## La3BeInS7 [P6_3], at 300 K
ML-r2SCAN results
isotope-pure lattice thermal conductivity (LTC): 1.7 W/m·K

## NaNi4AgO8 [P-1], temperature: 300
ML-r2SCAN results
average lattice thermal conductivity κL at 300 K without isotope scattering (Boltzmann transport equation, r2SCAN): 10 W/m·K

## amorphous Ta48Ti27Bi25 oxide
ML-r2SCAN+rVV10 results
remark: a learned potential made the glass
elastic modulus: 84 GPa

## Hf19C16As4 [P-3m1]
ML-r2SCAN+rVV10 results
ΔEf: -1.1 eV atom⁻¹

## yttrium metaborate [Ibam]
ML-HSE06 results
estimated electronic band gap: 6.9 eV

## RaV2O6 [C2/m], (2 0 -1) face, from the bulk band edges
ML-r2SCAN results
IP: 8.3 eV

## Nb3Sb2Te5 [I-43m], interstitial H
ML-r2SCAN with HSE06 band edges results
remark: further charges may be stable
(+1/0) charge transition level above the VBM: 1.1 eV

## KTaO3/BaxPb1−xSnO3 (x = 0.5) interface, pseudomorphic on PrScO3(001)
an ML model of a dielectric-dependent hybrid + spin-orbit coupling results
remark: this method failed a lab check
ΔEc (Ba0.5Pb0.5SnO3 relative to KTaO3): -0.4 eV